Estimated by a model fitted to DFT

monoclinic ZrO2, As_Zr-Sr_Zr complex / surrogate HSE06 (remark: shallow levels aren't counted) / ε(-1/-3) above the valence band maximum 3.62 eV
4H-SiC, interstitial Li next to interstitial N / ML-predicted HSE06 (remark: shallow levels aren't counted) / transition level above valence band (+1/0) 1.08 eV
wurtzite GaN (P63mc), As-on-N substitution paired with Zr occupying one Ga site at nearest-neighbour distance / estimated HSE06 (remark: shallow levels aren't counted) / +2/+1 level, VBM-referenced 0.03 eV
zinc(II) oxide, defect pair of vanadium in an interstitial position and fluorine at the oxygen position / estimated HSE (remark: shallow levels aren't counted) / transition level ε(0/+2) measured from the VBM 2.43 eV
rhombohedral LaAlO3, Cd_La substitution next to niobium at a lanthanum site / estimated HSE06 (remark: shallow levels aren't counted) / transition level above valence band (+2/+1) 0.33 eV
zinc-blende SiGe (F-43m), B on Ge's site next to interstitial N, an ordered alloy / ML-HSE06 (remark: shallow levels aren't counted) / transition level above valence band (0/-1) 0.65 eV
beta-Ga2O3, nearest-neighbour configuration of I occupying one O site and C on the O sublattice / ML-predicted HSE06 (remark: shallow levels aren't counted) / +1/-1 ionization level above the VBM 3.44 eV
monoclinic HfO2 (P21/c), Be_Hf-Ca_Hf complex / estimated HSE06 (remark: shallow levels aren't counted) / location of ε(0/-1) above the valence band edge 1.3 eV